Estimated by a model fitted to DFT

Calculations on a P4₂/mnm ruthenium dioxide (101)/I4/mmm indium(101) stack with ML-predicted r²SCAN+rVV10 yield an ideal work of separation (W_sep) of 1.5 J/m².
With ML-predicted r²SCAN+rVV10, we obtain for a C2/m Ga₄GeO₈(001)/Fm-3m potassium chloride (100) stack an ideal work of separation (W_sep) of 0.5 J/m².
Calculations on an I4₁/amd tin(100)/Pmn2₁ tungsten ditelluride (001) stack with ML-predicted r²SCAN+rVV10 yield an ideal work of separation (W_sep) of 0.4 J/m².
Calculations on a P-3m1 CaMg₂As₂(0001)/Pm-3m lanthanum aluminate (110) stack with ML-predicted r²SCAN+rVV10 yield an ideal work of separation (W_sep) of 1.1 J/m².
Calculations on Pm-3m HfIr3(100) on I4/mmm Gd2BiO2(001) with ML-predicted r²SCAN+rVV10 yield an ideal work of separation (W_sep) of 4.2 J/m².
Calculations on a Pm-3m lanthanum hexaboride (111)/Pm-3m cesium chloride (110) stack with ML-predicted r²SCAN+rVV10 (remark: this method failed a lab check: work of separation) yield an ideal work of separation (W_sep) of 0.4 J/m².
Calculations on an I4/mcm Ta₅Ge₃(110)/Pm-3n V₃Sb(100) stack with ML-predicted r²SCAN+rVV10 yield an ideal work of separation (W_sep) of 4.3 J/m².
With ML-predicted r²SCAN+rVV10, we obtain for P41212 Ti5Si4(100) on P63/mmc Hf2S(0001) an ideal work of separation (W_sep) of 3.8 J/m².
With ML-predicted r²SCAN+rVV10, we obtain for a P6₃/mmc Ti₂GaC(0001)/Immm V₃B₄(112) stack an ideal work of separation (W_sep) of 5.1 J/m².
With ML-predicted r²SCAN+rVV10, we obtain for a Pm-3m ScRh₃(100)/I4/mmm diplatinum silicide (112) stack an ideal work of separation (W_sep) of 3.9 J/m².
Calculations on a P-42₁c Pd₄Se(100)/F-43m copper(I) bromide (110) stack with ML-predicted r²SCAN+rVV10 (remark: this method failed a lab check: work of separation) yield an ideal work of separation (W_sep) of 1.5 J/m².
Calculations on a Pnnm chromium tetraboride (100)/Pnma dicobalt silicide (100) stack with ML-predicted r²SCAN+rVV10 yield an ideal work of separation (W_sep) of 5.8 J/m².
With ML-predicted r²SCAN+rVV10, we obtain for an I4/mmm molybdenum disilicide (110)/Fm-3m palladium(110) stack an ideal work of separation (W_sep) of 4.3 J/m².
Calculations on a C2/m Ta₂Te₃(20-1)/Fm-3m hafnium dodecaboride (100) stack with ML-predicted r²SCAN+rVV10 yield an ideal work of separation (W_sep) of 0.6 J/m².
Calculations on an I-42d copper indium sulfide (101)/C2/c zinc metasilicate (110) stack with ML-predicted r²SCAN+rVV10 yield an ideal work of separation (W_sep) of 0.8 J/m².
Calculations on a Pa-3 cobalt disulfide (100)/Cmcm YGe₃(010) stack with ML-predicted r²SCAN+rVV10 yield an ideal work of separation (W_sep) of 2.7 J/m².
With ML-predicted r²SCAN+rVV10, we obtain for an I4/mmm TaNi₂(001)/P2₁/m molybdenum ditelluride (001) stack an ideal work of separation (W_sep) of 1.7 J/m².
With ML-predicted r²SCAN+rVV10, we obtain for an Im-3m niobium(110)/P6₃/mmc nickel arsenide (10-11) stack an ideal work of separation (W_sep) of 4 J/m².
With ML-predicted r²SCAN+rVV10, we obtain for a rhodium(001)/Zr-terminated aluminium diboride-type zirconium diboride (0001) stack (remark: this method has passed no lab check, and failed one on pairs that react) a separation work of 6.3 J/m².
Calculations on Cmcm CaAg(001) on Pnma TiB(101) with ML-predicted r²SCAN+rVV10 yield an ideal work of separation (W_sep) of 2.5 J/m².
Calculations on a Pnma Cr₃C(011)/P4/mmm CoPt(001) stack with ML-predicted r²SCAN+rVV10 yield an ideal work of separation (W_sep) of 4.8 J/m².
Calculations on P4/mmm TiAl(101) on Cmmm Ta5B6(010) with ML-predicted r²SCAN+rVV10 yield an ideal work of separation (W_sep) of 4.9 J/m².
Calculations on a C2/c bismuth vanadate (11-1)/P6₃mc gallium nitride (10-10) stack with ML-predicted r²SCAN+rVV10 yield an ideal work of separation (W_sep) of 1 J/m².
With ML-predicted r²SCAN+rVV10, we obtain for a Fm-3m erbium arsenide (100)/P6₃/mmc Ta₂GaC(0001) stack an ideal work of separation (W_sep) of 2.7 J/m².